# Surrogate-model predictions for real and hypothetical materials

## Ca3BiPPd7 (P-3m1, no. 164)
ML-r2SCAN, quasi-harmonic to first order results
mean linear thermal expansion at 300 K by r2SCAN: 15.4 10⁻⁶/K

## Ca3SnO (Pm-3m, no. 221)
ML-r2SCAN meta-GGA results
mean linear thermal expansion at 300 K: 14.9 ppm/K

## Ti3V5Si4 (Pnma)
ML-r2SCAN meta-GGA results
mean linear thermal expansion at 300 K: 7.4 ppm/K

## C11H14ClN3O (P21)
ML-r2SCAN meta-GGA results
mean linear thermal expansion at 300 K: 23.0 ppm/K

## TaPd6W (P63/mmc)
ML-r2SCAN meta-GGA results
mean linear thermal expansion at 300 K: 9.4 ppm/K

## Cu3Ag (Pmma, no. 51)
ML-r2SCAN meta-GGA results
mean linear thermal expansion at 300 K: 17.5 ppm/K

## C30H18N6 (P-1, no. 2)
ML-r2SCAN, quasi-harmonic to first order results
mean linear thermal expansion at 300 K by r2SCAN: 22.0 10⁻⁶/K

## YNi2Sn5 (Immm)
ML-r2SCAN, quasi-harmonic to first order results
mean linear thermal expansion at 300 K by r2SCAN: 16.4 10⁻⁶/K

## Be3Zn7Sn7As16 (P-31m)
ML-r2SCAN, quasi-harmonic to first order results
mean linear thermal expansion at 300 K by r2SCAN: 8.2 10⁻⁶/K

## Ba2EuTaO6 (R-3, no. 148)
ML-r2SCAN meta-GGA results
mean linear thermal expansion at 300 K: 8.4 ppm/K

## RhY (P213, no. 198)
ML-r2SCAN, quasi-harmonic to first order results
mean linear thermal expansion at 300 K by r2SCAN: 9.4 10⁻⁶/K

## Ti4Sb7Sn6 (Im-3m)
ML-r2SCAN, quasi-harmonic to first order results
mean linear thermal expansion at 300 K by r2SCAN: 17.4 10⁻⁶/K

## Zr3Ag4W2 (C2/m, no. 12)
ML-r2SCAN+rVV10, quasi-harmonic to first order results
mean linear thermal expansion at 300 K by r2SCAN: 9.4 10⁻⁶/K

## GeNiIn (Pnma, no. 62)
ML-r2SCAN, quasi-harmonic to first order results
mean linear thermal expansion at 300 K by r2SCAN: 15.8 10⁻⁶/K

## PdY2 (Fm-3m, no. 225)
ML-r2SCAN meta-GGA results
mean linear thermal expansion at 300 K: 10.8 ppm/K

## TiW3 (Fm-3m, no. 225)
ML-r2SCAN meta-GGA results
mean linear thermal expansion at 300 K: 5.3 ppm/K